Machine-learning estimates, not calculations

* cubic BaMoO3 (110)/orthorhombic IrGe (001) stack: ML-predicted r2SCAN+rVV10 interfacial work of separation 1.1 J/m^2
* cubic LiGa (100)/tetragonal Mo3B2 (100) stack: ML-predicted r2SCAN+rVV10 interfacial work of separation 3.4 J/m^2
* hexagonal MoN (10-10)/monoclinic NdS2 (100) stack: ML-predicted r2SCAN+rVV10 (remark: this method failed a lab check: work of separation) interfacial work of separation 1.4 J/m^2
* tetragonal Mo3B2 (110)/cubic ThP (100) stack: ML-predicted r2SCAN+rVV10 interfacial work of separation 2.8 J/m^2